# Neural-network predictions (not first-principles results)

| formula | space group | system | theory | result |
|---|---|---|---|---|
| Ti23Se12 | C2/m | (20-1) surface | ML-RPBE | RPBE-calculated adsorption energy E_ads for CO -2.48 eV |
| (010) Np₂Hf₄C₃N₂ surface | No. 35 | - | an ML model of the study of adsorption in HSE06 (starting from r²SCAN's structures) | HSE06 adsorption energy of N -1.48 eV |
| Zr2AlSn3 | C2/m | (001) surface | an ML model of the study of adsorption in HSE06+D4 (starting from r²SCAN's structures) | ΔE_ads of O (HSE06-D4) -0.48 eV |
| LiScTiO4 | Imma | (110) surface | an ML model of the study of adsorption in HSE06 (starting from r²SCAN's structures) | HSE06 adsorption energy of CO -0.32 eV |
| (001) PtWSi surface | No. 62 | - | an ML model of the study of adsorption in HSE06+D4 (starting from r²SCAN's structures) | ΔE_ads of H (HSE06-D4) -0.80 eV |
| (0001) ZrAs surface | No. 194 | - | an ML model of the study of adsorption in HSE06 (starting from r²SCAN's structures) | HSE06 adsorption energy of H -1.27 eV |
| (101̄2) ScMg₃O₆ surface | No. 164 | - | ML-RPBE | ΔE_H (RPBE) -2.03 eV |
| (213̄1) FeSc₃O₆ surface | No. 148 | - | an ML model of the study of adsorption in HSE06+D4 (starting from r²SCAN's structures) | CO adsorption energy (HSE06+D4) -0.70 eV |
| (011̄2) KCS₂ surface | No. 166 | - | an ML model of the study of adsorption in HSE06 (starting from r²SCAN's structures) | HSE06 adsorption energy of S 0.84 eV |
| Sc3MgNbP5 | P63mc | (10-10) surface | an ML model of the study of adsorption in HSE06+D4 (starting from r²SCAN's structures) | CO adsorption energy (HSE06+D4) -1.12 eV |
| RbBa2GaTe4 | Pnma | (112) surface | an ML model of the study of adsorption in HSE06+D4 (starting from r²SCAN+rVV10's structures) | ΔE_ads of H (HSE06-D4) 0.82 eV |
| ZrTlH | P4/nmm | (001) surface | ML-RPBE | ΔE_H (RPBE) 0.30 eV |
| (11̄0) ZnPt₇Si₈ surface | No. 2 | - | ML-r²SCAN | ΔE_H₂O* (r2SCAN) -0.80 eV |
| (0001) AlZnSr₂ surface | No. 160 | - | ML-RPBE | ΔE_N (RPBE) -0.86 eV |
| (100) Co₃Nb₄ surface | No. 139 | - | an ML model of the study of adsorption in HSE06 (starting from r²SCAN's structures) | HSE06 adsorption energy of S -3.51 eV |
| (112̄0) NdNiTm₃O₇ surface | No. 173 | - | ML-RPBE | ΔE_N (RPBE) 1.94 eV |
| (211) Mn surface | No. 217 | - | ML-r²SCAN | r²SCAN ΔE_ads(C) 1.25 eV |
| Th3SiO | Cmcm | (130) surface | ML-RPBE | ΔE_H (RPBE) -0.87 eV |
| BaSr4Zn5 | P4/mmm | (001) surface | ML-RPBE | ΔE_Cl (RPBE) -2.45 eV |
| (221) Ga₃YPbO₇ surface | No. 35 | - | an ML model of the study of adsorption in HSE06+D4 (starting from r²SCAN's structures) | ΔE_ads of F (HSE06-D4) -0.11 eV |
| (010) ZnV₂ surface | No. 12 | - | ML-r²SCAN | r²SCAN ΔE_ads(H) -1.10 eV |
| (021̄) Fe₁₅O₁₆ surface | No. 1 | - | an ML model of the study of adsorption in HSE06 (starting from r²SCAN's structures) | HSE06 adsorption energy of CH₃ 0.47 eV |
| (110) Ba₃PbS₄O₁₆ surface | No. 6 | - | ML-RPBE | ΔE_H (RPBE) 1.14 eV |
| (010) AlNi₂BiO₆ surface | No. 14 | - | ML-BEEF-vdW, on RPBE's structures | OOH adsorption energy (BEEF-vdW) 3.51 eV |